# Output of a DFT surrogate for known or invented materials (not simulated directly)

When Y3HgSe2 [Immm, No. 71] is calculated with ML-r2SCAN meta-GGA, the intrinsic resistivity at 300 K is 41.9 μΩ-cm.

When the zinc oxide (0001)–Hf2Ni interface is calculated with ML-r2SCAN meta-GGA, the γ_int is -5.71 J/m^2.

When the (2-11) surface of BaRa2Si6B6O24 [P1] is calculated with ML-r2SCAN meta-GGA, the r2SCAN-calculated hydrogen adsorption energy ΔE_H is 0.68 eV.

We ran ML-r2SCAN meta-GGA on the (140) face of Hf2Si2AgRh [Amm2, No. 38] and found that its work function Φ is 4.30 eV.

When Mg2Rh3Be [Cmmm, No. 65] is calculated with ML-r2SCAN meta-GGA, the shear elastic modulus is 75 GPa.

When amorphous Si38Na28Y24P10 oxynitride with 49% N is calculated with ML-r2SCAN+rVV10 (remark: a learned potential made the glass), the material density is 3.48 g cm⁻³.

When cubic germanium(110) grown on tetragonal AlInAs2(100) [zincblende (110)], coincidence cell 2 is calculated with ML-r2SCAN+rVV10 with HSE06 band edges, the Ev(Ge) - Ev(AlInAs2) is 0.87 eV.

When Ta2Si6Ag5Mo3 [P63mc, No. 186] is calculated with ML-r2SCAN meta-GGA, the ħω_p is 2.51 eV.

When hexagonal indium nitride (10-10) grown on rock-salt lithium fluoride (100) is calculated with ML-r2SCAN+rVV10 with HSE06 band edges, the Ev(InN) - Ev(LiF) is 4.36 eV.

We ran ML-r2SCAN+rVV10 on BaCa15Ge16O48 [Cm] and found that its predicted E_gap is 2.60 eV.

When the antimony(01-12)/1L-PtS2 contact is calculated with ML-r2SCAN+rVV10, the unrelaxed work of separation W_sep is 0.39 J/m^2.

When amorphous 46Ta2O5·54ZnO is calculated with ML-r2SCAN+rVV10 (remark: a learned potential made the glass), the E-modulus is 93 GPa.